According to ML-r²SCAN+rVV10 and r²SCAN, monoclinic Sr2SnSe4 [P21/m, monoclinic] has a highest LO frequency of the IR-active modes of 268 cm-1.

According to ML-r²SCAN, Ba2ZnGe2O7 [P-421m] has a highest LO frequency of the IR-active modes of 835 cm-1.

At the ML-PBEsol+U level, orthorhombic SrZnSe2 [Cmcm, orthorhombic] shows a highest LO frequency of the IR-active modes of 258 cm-1.

At the ML-r²SCAN and r²SCAN+rVV10 level, trigonal TlHoS2 [P31m, trigonal] shows a highest LO frequency of the IR-active modes of 305 cm-1.

According to ML-r²SCAN, triclinic BaSr2Li6Ti3S12 [P-1, triclinic] has a highest LO frequency of the IR-active modes of 514 cm-1.

According to ML-r²SCAN, orthorhombic ScGaS3 [Pmma, orthorhombic] has a highest LO frequency of the IR-active modes of 425 cm-1.

According to ML-r²SCAN, monoclinic InGa2Se4 [Cc, monoclinic] has a highest LO frequency of the IR-active modes of 289 cm-1.

At the ML-r²SCAN and r²SCAN+rVV10 level, trigonal Cd2TeSe [P3m1, trigonal] shows a highest LO frequency of the IR-active modes of 191 cm-1.

At the ML-r²SCAN level, monazite-type SrSeO4 shows a highest LO frequency of the IR-active modes of 952 cm-1.

At the ML-r²SCAN and r²SCAN+rVV10 level, PtNi2S4O16 [P-1] shows a highest LO frequency of the IR-active modes of 1323 cm-1.

According to ML-r²SCAN and r²SCAN+rVV10, orthorhombic Cu3TaTe4 [Pmna, orthorhombic] has a highest LO frequency of the IR-active modes of 233 cm-1.

According to ML-r²SCAN, SrTm2S4 [Pnma] has a highest LO frequency of the IR-active modes of 345 cm-1.

At the ML-r²SCAN level, Ag2GeSeTe2 [Cmc21] shows a highest LO frequency of the IR-active modes of 262 cm-1.

According to ML-r²SCAN+U and HSE06, triclinic HfFe6Pb2S4O8 [P1, triclinic] has a highest LO frequency of the IR-active modes of 724 cm-1.

According to ML-r²SCAN and r²SCAN+rVV10, rhombohedral Bi2TeSe2 [R-3m, rhombohedral] has a highest LO frequency of the IR-active modes of 167 cm-1.

According to ML-r²SCAN, AcGaO3 [R-3c] has a highest LO frequency of the IR-active modes of 666 cm-1.

At the ML-r²SCAN and r²SCAN+rVV10 level, rhombohedral NaNdTe2 [R-3m, rhombohedral] shows a highest LO frequency of the IR-active modes of 182 cm-1.

At the ML-r²SCAN level, tetragonal K3(Al12H12)Cl [P42/mcm, tetragonal] shows a highest LO frequency of the IR-active modes of 1846 cm-1.

At the ML-r²SCAN+rVV10 and r²SCAN level, monoclinic MgIn2Ge2Bi2Te9 [Cm, monoclinic] shows a highest LO frequency of the IR-active modes of 225 cm-1.

According to ML-r²SCAN, monoclinic CaAl2Ge2O8 [C2/c, monoclinic] has a highest LO frequency of the IR-active modes of 1002 cm-1.

At the ML-r²SCAN+rVV10 and r²SCAN level, Zn3BeTe4 [I-42m] shows a highest LO frequency of the IR-active modes of 444 cm-1.

According to ML-r²SCAN+U and HSE06, Y2HoCr3Te3O18 [Pna21] has a highest LO frequency of the IR-active modes of 828 cm-1.

At the ML-r²SCAN level, tetragonal Ba5Cu2O8 [I4/mmm, tetragonal] shows a highest LO frequency of the IR-active modes of 596 cm-1.

At the ML-r²SCAN+rVV10 and HSE06 level, monoclinic P8H10MnN12 [P21/m, monoclinic] shows a highest LO frequency of the IR-active modes of 3309 cm-1.